Approximate values from a learned model for known or invented materials.

orthorhombic SiC₃ (Pnnm), silicon diffusion via vacancies, path: the easiest by ML-r2SCAN on a learned potential's paths -> migration barrier 1.2 eV
trigonal Mg₁₄Zn₃Te₁₆Se (P-3m1), migration of the tellurium interstitial, path: the easiest by ML-HSE06 on a learned potential's paths -> migration barrier 0.4 eV
Hf2Mg4N9 (F-43m), N migration by the vacancy mechanism, path: the easiest by ML-r2SCAN on a learned potential's paths -> migration barrier 1.3 eV
rhombohedral Sr₃Mg₄C₆ (R-3m), magnesium diffusion via vacancies, path: the easiest by ML-r2SCAN on a learned potential's paths -> migration barrier 0.9 eV
monoclinic As₂Se₂S (C2/m), selenium diffusion via vacancies, ion charge: 2, path: the easiest by ML-r2SCAN+rVV10 on a learned potential's paths -> migration barrier 0.7 eV
HgSe (F-43m), Se migration by the vacancy mechanism, path: the easiest by ML-r2SCAN+rVV10 on a learned potential's paths -> migration barrier 0.7 eV
monoclinic Ni₃Mo₂N₄ (Pc), migration of the nickel interstitial, path: the easiest by ML-r2SCAN on a learned potential's paths -> migration barrier 0.9 eV
orthorhombic AlGe (Pmma), germanium diffusion via vacancies, path: the easiest by ML-r2SCAN on a learned potential's paths -> migration barrier 0.6 eV
monoclinic SrGe₂O₅ (C2/c), strontium diffusion via vacancies, ion charge: 2, path: the easiest by ML-HSE06 on a learned potential's paths -> migration barrier 3.3 eV
tetragonal Sr₂K₂NiO₂Se₂ (I4/mmm), potassium diffusion via vacancies, ion charge: 1, path: the easiest by ML-r2SCAN on a learned potential's paths -> migration barrier 0.5 eV
orthorhombic Ge₂S₃ (Pnma), migration of the sulfur interstitial, path: the easiest by ML-HSE06 on a learned potential's paths -> migration barrier 0.5 eV
cubic Fe₃Sn (Pm-3m), migration of the iron interstitial, path: the easiest by ML-r2SCAN on a learned potential's paths -> migration barrier 0.5 eV
cubic Be₆PdO₈ (Fm-3m), oxygen diffusion via vacancies, ion charge: -2, path: the easiest by ML-r2SCAN on a learned potential's paths -> migration barrier 2.2 eV
monoclinic Y₅Zn₄InPt₆ (C2/c), migration of the yttrium interstitial, path: the easiest by ML-r2SCAN on a learned potential's paths -> migration barrier 1.0 eV
orthorhombic NbPTe (Immm), tellurium diffusion via vacancies, path: the easiest by ML-r2SCAN on a learned potential's paths -> migration barrier 1.3 eV
NdSiC6 (P6/mmm), Nd migration by the vacancy mechanism, path: the easiest by ML-r2SCAN on a learned potential's paths -> migration barrier 2.0 eV
monoclinic SrVO₃F (Pm), strontium diffusion via vacancies, ion charge: 2, path: the easiest by ML-HSE06 on a learned potential's paths -> migration barrier 1.8 eV
BeS (F-43m), S migration by the vacancy mechanism, charge: -2, path: the easiest by ML-HSE06 on a learned potential's paths -> migration barrier 2.5 eV
cubic NiS (Fm-3m), sulfur diffusion via vacancies, ion charge: -2, path: the easiest by ML-HSE06 on a learned potential's paths -> migration barrier 1.8 eV
tetragonal CuO (P4₂/m), migration of the copper interstitial, ion charge: 2, path: the easiest by ML-r2SCAN on a learned potential's paths -> migration barrier 0.4 eV
monoclinic NbRhTe₂ (P2₁/c), tellurium diffusion via vacancies, path: the easiest by ML-r2SCAN on a learned potential's paths -> migration barrier 1.4 eV
tetragonal NdFe₂Zn₂ (I4/mmm), migration of the zinc interstitial, path: the easiest by ML-r2SCAN on a learned potential's paths -> migration barrier 0.3 eV
rhombohedral Hf₂InN (R-3m), nitrogen diffusion via vacancies, path: the easiest by ML-r2SCAN on a learned potential's paths -> migration barrier 3.0 eV
hexagonal Ti₂V₈CoSe₁₁ (P-6), migration of the selenium interstitial, path: the easiest by ML-r2SCAN on a learned potential's paths -> migration barrier 0.5 eV